These calculated values have been blurred a little, so none is exact

approximate HSE06 gives Li at a site normally held by Al adjacent to a single Li atom replacing Al in wurtzite AlN (remark: Li_Al–Li_Al can rearrange into a lower defect) a complex binding energy for total charge -3 of -0.58 eV.
approximate HSE06 predicts that the F_O-Si_Al pair in rhombohedral LaAlO3 has a binding energy with the Fermi level at the conduction band's bottom of -0.14 eV.
approximate HSE06 predicts that Lu at a site normally held by Hf next to Ti on the Hf sublattice in monoclinic HfO2 (P21/c) has a location of ε(+1/0) above the valence band edge of 0.44 eV.
approximate HSE06 gives In on Si's site next to interstitial C in diamond cubic Si a pair binding energy at total charge -1 of 0.41 eV.
approximate HSE06 gives the Hf_Al-Zn_Al complex in α-Al2O3 (R-3c) a binding energy of the complex formed via Hf_Al(0) + Zn_Al(-1) → Hf_Al–Zn_Al(-1) of -0.32 eV.
approximate HSE06 gives an empty N lattice site paired with O substituting for N at nearest-neighbour distance in wurtzite GaN (P63mc) a complex binding energy for total charge 0 of 1.21 eV.
approximate r2SCAN predicts that Cl on the O site paired with a O vacancy [+3] in ZrO2 (monoclinic) has an energy barrier for diffusion (excluding formation) (within the (1 0 0) plane) of 1.77 eV.
approximate HSE06 gives B on C's site next to interstitial O in 4H-SiC a E_B (neutral) of 1.78 eV.
approximate HSE06 gives Hf replacing an In atom paired with W substituting for In in crystalline InGaZnO4, with Ga and Zn ordered in rows a location of ε(+3/+2) above the valence band edge of 1.91 eV.
approximate HSE06 predicts that a complex of calcium in place of one gallium atom and a titanium atom occupying a gallium site in β-Ga2O3 (remark: at or just beyond a band edge in HSE06) has a ε(0/-1) − E_V of 4.13 eV.
approximate HSE06 gives the F_O–V_O complex [+1] in SnO2 (rutile) (remark: The lowest form has the vacancy as far from the guest as the definition allows, so they may repel, and be kept together only by the definition; In r2SCAN, at the highest saddle, a mostly filled level lies 0.13 eV above the host's conduction edge, so with that method's gap the defect may not hold this charge there) an activation energy for migration (in all three dimensions) of 2.74 eV.
approximate HSE06 gives the Si_Y-Si_Y complex in bixbyite Y2O3 an association energy for Si_Y(+1) + Si_Y(+1) → Si_Y–Si_Y(+2) of 0.46 eV.
approximate r2SCAN gives O-site Cl with an adjacent O vacancy carrying total charge +3 in hafnon, HfSiO4 a migration barrier (in all three dimensions) of 3.73 eV.
approximate HSE06 predicts that a complex of N in place of one P atom and substitutional P on the In sublattice in zinc-blende InP has a neutral binding energy of 0.76 eV.
approximate HSE06 predicts that N on Se's site next to a vacancy of Se in zinc-blende ZnSe has a fixed-charge binding energy for N_Se(-1) + v_Se(+2) → N_Se–v_Se(+1) of 0.86 eV.
approximate HSE06 predicts that the nearest-neighbour pair of the V_O defect and B on the Be sublattice in wurtzite BeO (P63mc) (remark: B_Be–v_O can rearrange into a lower defect) has a binding energy (positive if they attract) (B_Be(+1) + v_O(0) → B_Be–v_O(+1)) of -0.52 eV.
approximate HSE06 predicts that a nearest-neighbor pair of Y replacing a Ge atom and Hf on the Ge site in alpha-quartz GeO2 (P3121) (remark: the host may rearrange around Hf_Ge–Y_Ge(+1); a lower state of Hf_Ge–Y_Ge(+1) may be missing; the host may rearrange around Hf_Ge–Y_Ge(+2)) has a charge transition level (+2/+1) below the conduction band minimum of 5.14 eV.
approximate HSE06 gives the Ta_Hf-O_i complex in HfZrO4 (Pc) (an ordered alloy) (remark: the host may rearrange around Ta_Hf–O_i(-4); some electrons of Ta_Hf–O_i(-4) may be the host's own) an energy lowering upon pairing, Ta_Hf(-2) + O_i(-2) → Ta_Hf–O_i(-4) of -0.12 eV.
approximate HSE06 gives a complex of C substituting for Si and a single Sn atom replacing Si at nearest-neighbour separation in α-quartz SiO2 (remark: the host may rearrange around C_Si–Sn_Si(-1)) a defect-pair binding energy for C_Si(0) + Sn_Si(-1) → C_Si–Sn_Si(-1) of 1.2 eV.
approximate r2SCAN gives C in interstitial configuration in orthorhombic NiSi a kinetic barrier to long-range diffusion (along [1 0 0]) of 0.79 eV.
approximate r2SCAN gives Sn_i [0] in zinc-blende ZnS (remark: The lowest form's or the saddle's largest moves, in the smaller cell and then in HSE06, add up to over 0.8 Å, so HSE06's value is less sure) a kinetic barrier to long-range diffusion (in all three dimensions) of 0.47 eV.
approximate r2SCAN predicts that mobile interstitial Ar in charge state 0 in bulk 2H-MoS2 (remark: r2SCAN's barrier changed by -0.35 eV from the smaller supercell to the larger, so it may not be converged in the cell's size) has a migration barrier (within the (0 0 1) plane) of 1.31 eV.
approximate HSE06 predicts that the 1NN complex of C on the B sublattice with one H atom in an interstitial position in BN (F-43m) has a ε(+2/+1) referenced to the valence band edge of 1.45 eV.
approximate HSE06 predicts that the first-neighbour pair formed by a single N atom replacing Se and the Se vacancy in 2H-WSe2 (remark: N_Se–v_Se(-2) has its parts in two layers) has a transition level for -1/-2 relative to the VBM of 1.34 eV.
approximate HSE06 predicts that Al on Mg's site next to N on O's site in rock-salt MgO (remark: Al_Mg–N_O(+4) may not be converged) has a +4/+2 thermodynamic level (from VBM) of -0.02 eV.
approximate HSE06 predicts that the first-neighbour pair formed by Y occupying one Ca site and substitutional Y on the Ca site in fluorite CaF2 (remark: the host may rearrange around Y_Ca–Y_Ca(-1); the host may rearrange around Y_Ca(-1)) has a binding energy (positive if they attract) (Y_Ca(-1) + Y_Ca(0) → Y_Ca–Y_Ca(-1)) of 1.45 eV.
approximate HSE06 gives In_Ge bound to a nearest-neighbour Ge vacancy in charge state -1 in Ge (Fd-3m) (diamond-cubic) (remark: At the lowest form or the saddle a carrier is only weakly bound, and spreads over much of the supercell) a migration enthalpy (in all three dimensions) of 1.32 eV.